None of the values below was calculated or measured; each is a machine-learned estimate of what the named method would yield. Some random noise has been added.

For the Ir(111)/RuO2(101) (rutile type) boundary decorated with 1.1e15 atoms/cm² of hydrogen (remark: this method has passed no lab check, and failed one on pairs that react), the relaxed work of separation at the ML-predicted r2SCAN+rVV10 level of theory is about 1.7 J/m^2.
ML-predicted r2SCAN+rVV10 puts the work of separation (relaxed, with the impurity staying on whichever surface gives the lower energy) for ZrO2(101) (tetragonal zirconia structure) coated with Nb(110), with 2.9 atoms of fluorine per square nanometre at the boundary (remark: this method failed a lab check: a work of adhesion's change between two substrates) at 1.55 J/m^2.
The work of separation for B-terminated Mo2B(001) (CuAl2 type) coated with In(101), with 5.4e14 chlorine atoms per square centimetre at the boundary (remark: not checked against measurements), according to ML-predicted r2SCAN, is 0.72 J/m^2.
ML-predicted r2SCAN+rVV10 predicts the work of separation for the Sn(100)/VC(001) (rock salt type) interface with 3/4 ML of phosphorus (remark: this method has passed no lab check, and failed one on pairs that react) to be 0.46 J/m^2.
